ML-r²SCAN+rVV10 predicts that Ba4PaWS4O6 (P21/c, no. 14) has a hole effective mass m_p* of 6.5 mₑ. ML-r²SCAN+U predicts that RbCoO2 (P-42c, no. 112) has a hole effective mass m_p* of 4.1 mₑ. ML-DFT-r2SCAN predicts that Mn2AlCr3Te8 (R-3m) has a hole effective mass m_p* of 0.65 mₑ. ML-r²SCAN+U+rVV10 predicts that Rb2CaNp2PbCl12 (C2/m, no. 12) has a hole effective mass m_p* of 33 mₑ. ML-r²SCAN+rVV10 predicts that Ba6SrCaZr4Ti4O24 (P-1) has a hole effective mass m_p* of 2.85 mₑ. ML-r²SCAN+rVV10 gives C4H5N3O (P21/c, no. 14) a hole effective mass m_p* of 5.5 mₑ. ML-r²SCAN+U gives Gd2Zn2O5 (C2/m, no. 12) a hole effective mass m_p* of 1.53 mₑ. ML-DFT-r2SCAN predicts that CaCrBO5 (C2/c) has a hole effective mass m_p* of 2.28 mₑ. ML-r²SCAN+rVV10 gives AgDyS2 (R-3m, no. 166) a hole effective mass m_p* of 0.66 mₑ. ML-DFT-r2SCAN predicts that Rb3YbSi2O7 (P63/mmc, no. 194) has a hole effective mass m_p* of 8.4 mₑ. ML-r²SCAN+rVV10 predicts that Cs2BaZnP2 (Ibam, no. 72) has a hole effective mass m_p* of 0.89 mₑ. ML-DFT-r2SCAN predicts that YBe2F7 (Pa-3, no. 205) has a hole effective mass m_p* of 19.4 mₑ. ML-DFT-r2SCAN predicts that Rb2TlGaF6 (Fm-3m, no. 225) has a hole effective mass m_p* of 1.40 mₑ. ML-DFT-r2SCAN gives LiMg4PdF12 (P21212, no. 18) a hole effective mass m_p* of 28.4 mₑ. ML-DFT-r2SCAN predicts that AcAuO6 (P-1, no. 2) has a hole effective mass m_p* of 3.7 mₑ. ML-r²SCAN+rVV10 gives Cu2TiO3(SeO3) (P-1, no. 2) a hole effective mass m_p* of 10.2 mₑ.